Mo₅O₁₂ (Pbcn)
functional: ML-r2SCAN+U
remark: without LO-TO splitting
highest Γ-point phonon frequency: 930 cm⁻¹

melt-quenched amorphous Si28Ti6.1O61.3N4.6
functional: ML-r2SCAN+rVV10
remark: a learned potential made the glass
mass per unit volume: 2.46 g/cm³

LiSr₄B₃P₆ (Im3̄m), (100)-oriented surface, from the bulk band edges
functional: ML-r2SCAN+rVV10
ionization potential (IP): 3.16 eV

RuO₂(110) grown on VH₂(111)
functional: ML-r2SCAN+rVV10
remark: this method failed a lab check
ideal work of separation (W_sep): 2.31 J m⁻²

Ni₂B/GaAs(001)
functional: ML-r2SCAN with HSE06 band edges
remark: this method failed a lab check
electron Schottky barrier: 0.70 eV

crystalline HfAlC₂/amorphous Al₂O₃ interface, interfacial oxygen 7 nm⁻²
functional: ML-r2SCAN
remark: a learned potential made the glass
W_sep (unrelaxed): 1.95 J m⁻²

RbMn₆O₁₂ (I4/m)
functional: ML-r2SCAN
rigidity modulus: 59 GPa

amorphous As₅₀Ge₁₀Se₄₀
functional: ML-r2SCAN+D3
remark: a learned potential made the glass
estimated Eg (without band tails): 1.53 eV

Zn₃Nb/amorphous ZrO₂ interface
functional: ML-r2SCAN
remark: a learned potential made the glass
W_sep (unrelaxed): 1.17 J m⁻²

Ca₂Al₂O₅ (Pnma)
functional: ML-r2SCAN
static dielectric constant κ: 10.9

Si(110)/KErTe₂(101̄4) heterostructure
functional: ML-r2SCAN+rVV10 with HSE06 band edges
remark: 4f levels left out
VBO (Si relative to KErTe₂): 0.27 eV

La₅Tc₂B₁₀N₃ (R3m), (112̄3)-oriented surface
functional: ML-r2SCAN
specific surface energy: 1.54 J m⁻²

InAl₄S₇ (Pmn2₁)
functional: ML-r2SCAN+rVV10
hole effective mass mh*: 9.8 m₀

KGe3SbO9 (P-6c2), neutral O vacancy, O-rich
functional: ML-r2SCAN
formation energy: 3.39 eV

RbSbO(OH)₄ (P1̄)
functional: ML-r2SCAN
rigidity modulus: 13.7 GPa

junction between ZnₓCd₁₋ₓSe (x = 0.8125) and ZnS₁₋ₓTeₓ (x = 0.5), pseudomorphic on GaAs(110)
functional: ML-HSE06 + SOC
remark: this method failed a lab check
CBO (ZnS₀.₅Te₀.₅ relative to Zn₀.₈₁₂₅Cd₀.₁₈₇₅Se): 0.52 eV